Estimates for ideal, clean interfaces

ML-estimated r2SCAN+rVV10 predicts that the Li(110)/β-NaFeO2-structured MgSiN2(100) interface (remark: this method failed its lab check) has a work of separation of 1.7 J m⁻².
ML-estimated r2SCAN+rVV10 gives Pbcn BiVO4(001) on R-3m RbSmSe2(10-14) a work of separation of 0.66 J m⁻².
ML-estimated r2SCAN+rVV10 predicts that rhombohedral Pt2Te3(0001)/perovskite SrBiO3(011) (remark: this method failed a lab check: work of separation) has a work of separation of 0.31 J m⁻².
ML-estimated r2SCAN+rVV10 gives Fm-3m PbSe(111) on P63/mmc WSe2(0001) a work of separation of 0.28 J m⁻².
ML-estimated r2SCAN+rVV10 predicts that orthorhombic ScGe(001)/tetragonal TiAl(110) has a work of separation of 2.39 J m⁻².
ML-estimated r2SCAN+rVV10 predicts that tetragonal HfSiS(001)/AuCu3-type TmIn3(100) has a work of separation of 1 J m⁻².
ML-estimated r2SCAN+rVV10 gives trigonal TiSe2(0001)/cubic YB12(111) a work of separation of 0.66 J m⁻².
ML-estimated r2SCAN+rVV10 predicts that the Ce(001)/sinoite-structured Si2N2O(010) interface (remark: this method failed its lab check) has a work of separation of 2.68 J m⁻².
ML-estimated r2SCAN+rVV10 predicts that C2/m TiO(20-1) on Pm-3m RuAl(110) has a work of separation of 3.32 J m⁻².
ML-estimated r2SCAN+rVV10 predicts that β-W(100)/tetragonal PrOI(001) (remark: this method failed a lab check: work of separation) has a work of separation of 0.56 J m⁻².
ML-estimated r2SCAN+rVV10 predicts that La(111) on MoB2(01−12) (rhombohedral MoB2 structure) (remark: this method has passed no lab check, and failed one on pairs that react) has a work of separation of 3.23 J m⁻².
ML-estimated r2SCAN+rVV10 gives the CoAl(110)/Pt-ended delafossite-structured PtCoO2(0001) interface (remark: this method has passed no lab check, and failed one on pairs that react) a work of separation of 5.69 J m⁻².
ML-estimated r2SCAN+rVV10 predicts that tetragonal Nb5Ge3(110)/trigonal MgBe2N2(0001) (remark: this method failed a lab check: work of separation) has a work of separation of 2.11 J m⁻².
ML-estimated r2SCAN+rVV10 predicts that Im-3m Mo(110) on R-3m B6As(01-12) (remark: this method failed a lab check: work of separation) has a work of separation of 3.94 J m⁻².
ML-estimated r2SCAN+rVV10 gives hexagonal AlB2(10-12)/cubic TbHg(110) a work of separation of 2.63 J m⁻².
ML-estimated r2SCAN+rVV10 predicts that Cmcm TiSi2(010) on Fm-3m HfN(100) has a work of separation of 2.6 J m⁻².